Machine-learning estimates, not calculations

surrogate r2SCAN+rVV10 predicts that Pnnm NiSb2(101) on Pm-3m CsPbCl3(100) (remark: this method failed a lab check: work of separation) has a work of separation per unit area of 0.38 J/m².

surrogate r2SCAN+rVV10 predicts that hexagonal TiB2(10-12)/cubic YZn(110) has a work of separation per unit area of 3.15 J/m².

surrogate r2SCAN+rVV10 gives Pt(001) on top of HfC(001) (remark: this method has passed no lab check, and failed one on pairs that react) an interface separation energy of 3.96 J/m².

surrogate r2SCAN+rVV10 predicts that trigonal Ta2N(0001)/cubic TiIr3(111) has a work of separation per unit area of 6.17 J/m².

surrogate r2SCAN+rVV10 gives Pt(111) on top of SrVO3(110) (remark: this method has passed no lab check, and failed one on pairs that react) an interface separation energy of 1.3 J/m².

surrogate r2SCAN+rVV10 gives cubic Pt(100)/orthorhombic Ag2SO4(111) (remark: this method failed a lab check: work of separation) a work of separation per unit area of 1.43 J/m².

surrogate r2SCAN+rVV10 gives hexagonal Co(10-10)/cubic HoMg(100) a work of separation per unit area of 3.37 J/m².

surrogate r2SCAN+rVV10 predicts that tetragonal In(101)/cubic PbS(100) (remark: this method failed a lab check: work of separation) has a work of separation per unit area of 0.62 J/m².